{"compound": "PbGe(BO3)2", "space_group": "R-3", "method": "ML-r2SCAN+U and HSE06", "electronic contribution to the polarizability [Å³ per formula unit]": 12}
{"compound": "CdBeSe2", "space_group": "P-1", "method": "ML-HSE", "electronic contribution to the polarizability [Å³ per formula unit]": 13}
{"compound": "GeBrF", "space_group": "P2_1/m", "method": "ML-HSE", "electronic contribution to the polarizability [Å³ per formula unit]": 8}
{"compound": "Dy3BeCrS7", "space_group": "P6_3", "method": "ML-HSE", "electronic contribution to the polarizability [Å³ per formula unit]": 36}